{"formula": "K2CsSb3Te6", "sg": "Amm2", "xc": "ML-DD-r2SCANH with spin-orbit coupling", "predicted band gap [eV]": 0.82}
{"formula": "MnNaSr2O4", "sg": "P21/m", "case": "(001) facet, from the bulk band edges", "xc": "ML-r2SCAN+U", "ionization potential [eV]": 3.53}
{"formula": "AgNi4Hf", "sg": "F-43m", "case": "(100) facet", "xc": "ML-r2SCAN", "adsorption energy of OH by r2SCAN [eV]": -1.47}
{"formula": "non-crystalline iron-titanium-cobalt (39 at.% Fe, 36 at.% Ti and 25 at.% Co)", "xc": "ML-r2SCAN", "remark": "a learned potential made the glass", "formation energy [eV/atom]": -0.05}
{"formula": "Na2SrNb6Cl18", "sg": "R-3", "case": "(2-1-13) surface", "xc": "ML-r2SCAN", "surface energy [J/m²]": 0.20}
{"formula": "Na2CdAsO4F", "sg": "Pnma", "xc": "ML-r2SCAN", "hole mass [m_e]": 3.4}
{"formula": "indium phosphide/InxGa1−xAs (x = 0.25) heterostructure, (001) orientation, at the in-plane lattice constant of In0.25Al0.75As", "xc": "ML-HSE06 with spin–orbit coupling", "remark": "this method failed a lab check", "hole barrier from the first layer into the second [eV]": -0.39}
{"formula": "HgZn7O8", "sg": "F-43m", "case": "Zn migration by the interstitial mechanism, charge: 2, path: the easiest", "xc": "ML-r2SCAN on a learned potential's paths", "migration barrier [eV]": 0.62}
{"formula": "MgS0.5625Se0.4375/In0.875Ga0.125P on AlAs(001)", "xc": "ML-HSE06 with spin–orbit coupling", "remark": "this method failed a lab check", "hole barrier from the first layer into the second [eV]": -1.67}
{"formula": "Ba3Al2O6", "sg": "R-3m", "xc": "ML-r2SCAN", "bulk modulus [GPa]": 85}
{"formula": "amorphous Ga54Sc37Al9 oxynitride with 17% N", "xc": "ML-r2SCAN", "remark": "a learned potential made the glass", "formation energy [eV/atom]": -2.48}
{"formula": "monoclinic InGa3N4(010) [wurtzite (11-20)]/tetragonal SmSF(001)", "xc": "ML-r2SCAN+rVV10 with HSE06 band edges", "remark": "4f levels left out", "valence offset (film less substrate) [eV]": 0.20}